Learned estimates of DFT results (not first-principles results).

an ML model of an optimally tuned hybrid with spin-orbit coupling gives orthorhombic Hf2Te24AsW12 (Pnma) an estimated bandgap energy of 0.62 eV.
ML-HSE06 predicts that tetragonal Ag3RuO4 (P4_2/n) has an estimated bandgap energy of 1.56 eV.
ML-HSE06 predicts that CsMo4SCl13 (P3m1) has an estimated bandgap energy of 1.69 eV.
ML-HSE06 gives trigonal RbCaRhCl6 (P312) an estimated bandgap energy of 3.65 eV.
ML-DD-r2SCANH with spin-orbit coupling predicts that tetragonal Mn2BiS10 (P-42_1m) has an estimated bandgap energy of 1.57 eV.
ML-HSE06 gives monoclinic Tl3Al13S21 (Cm) an estimated bandgap energy of 3.87 eV.
ML-HSE06 predicts that tetragonal GeSb2O7 (P-4m2) has an estimated bandgap energy of 2.23 eV.
ML-DD-RSH-CAM with spin-orbit coupling gives Na5InO4 (Pbca) an estimated bandgap energy of 5.41 eV.
ML-HSE06 predicts that orthorhombic BaRaF4 (Imm2) has an estimated bandgap energy of 8.09 eV.
ML-HSE06 predicts that TbScBr3 (Pbam) (remark: 4f levels left out) has an estimated bandgap energy of 1.14 eV.
ML-HSE06 gives monoclinic K2CrO5 (C2/c) an estimated bandgap energy of 3.61 eV.
ML-HSE06 predicts that KBeAsO4 (I-4) has an estimated bandgap energy of 6.41 eV.
ML-HSE06 predicts that tetragonal CdCuPd10Au8 (I4/mmm) has an estimated bandgap energy of 0.00 eV.
ML-HSE06 gives rhombohedral WSI (R3m) an estimated bandgap energy of 1.69 eV.
ML-HSE06 gives hexagonal YHf2N3 (P6_3/mmc) an estimated bandgap energy of 0.00 eV.
ML-HSE06 gives monoclinic Na2In2Bi2Sb5B (P2_1/m) an estimated bandgap energy of 0.61 eV.